According to ML-r2SCAN+rVV10, Au(001) on TiO2-ended SrTiO3(001) (cubic perovskite structure) (remark: this method failed a lab check) has a reversible work per unit area to separate the interface into two free surfaces of 0.93 J/m2. At the ML-r2SCAN+rVV10 level, RuAl(110) on VN(110) (remark: this method failed a lab check) shows a reversible work per unit area to separate the interface into two free surfaces of 3.77 J/m2. According to ML-r2SCAN+rVV10, Pd(111) on Li-terminated LiAlO2(101) (remark: this method failed a lab check) has a reversible work per unit area to separate the interface into two free surfaces of 0.80 J/m2. At the ML-r2SCAN+rVV10 level, Rh(001) on B-terminated Mo2B(001) (remark: this method failed a lab check) shows a reversible work per unit area to separate the interface into two free surfaces of 5.35 J/m2. At the ML-r2SCAN+rVV10 level, TiAl(101) on Sr-terminated SrSnO3(010) (remark: this method failed a lab check) shows a reversible work per unit area to separate the interface into two free surfaces of 1.28 J/m2. At the ML-r2SCAN+rVV10 level, Cu(111) on MgB2(10−11) (remark: this method failed a lab check) shows a reversible work per unit area to separate the interface into two free surfaces of 2.82 J/m2. According to ML-r2SCAN+rVV10, Ni(111) on CoSi(110) (remark: this method failed a lab check) has a reversible work per unit area to separate the interface into two free surfaces of 3.91 J/m2. At the ML-r2SCAN+rVV10 level, Nb(110) on Ti2N(110) (remark: this method failed a lab check) shows a reversible work per unit area to separate the interface into two free surfaces of 3.61 J/m2. At the ML-r2SCAN+rVV10 level, CuZn(110) on Nb2O5(110) (remark: this method failed a lab check) shows a reversible work per unit area to separate the interface into two free surfaces of 0.83 J/m2. According to ML-r2SCAN+rVV10, CuPd(110) on MgWO4(010) (remark: this method failed a lab check) has a reversible work per unit area to separate the interface into two free surfaces of 0.79 J/m2. According to ML-r2SCAN+rVV10, Pt(001) on NbB(010) (remark: this method failed a lab check) has a reversible work per unit area to separate the interface into two free surfaces of 5.48 J/m2. According to ML-r2SCAN+rVV10, La(001) on Zr-ended ZrB2(0001) (aluminium diboride structure) (remark: this method failed a lab check) has a reversible work per unit area to separate the interface into two free surfaces of 2.49 J/m2.